Machine-learning estimates, not calculations

- AlSb(110)/Cu₂SnS₃(010) stack: ML-predicted r2SCAN+rVV10 work of separation 1 J/m²
- HfTe₅(021)/Ta₃AlC₂(0001) stack: ML-predicted r2SCAN+rVV10 work of separation 2.33 J/m²
- SrPd₂(110)/Cu₃TaSe₄(110) stack: ML-predicted r2SCAN+rVV10 (remark: this method failed a lab check: work of separation) work of separation 1.77 J/m²
- NdSe(100)/SrO(100) stack: ML-predicted r2SCAN+rVV10 (remark: this method failed a lab check: work of separation) work of separation 0.62 J/m²
- TiAl(110)/cubic C(111) stack: ML-predicted r2SCAN+rVV10 (remark: this method failed a lab check: work of separation) work of separation 5.53 J/m²
- Li(110)/Cu₆Sn₅(001) stack: ML-predicted r2SCAN+rVV10 work of separation 1.99 J/m²
- F-43m BAs(110) on Fm-3m CdF2(111): ML-predicted r2SCAN+rVV10 work of separation 1.52 J/m²
- Bi₂Te₂S(0001)/BaMg₂Sb₂(0001) stack: ML-predicted r2SCAN+rVV10 work of separation 0.38 J/m²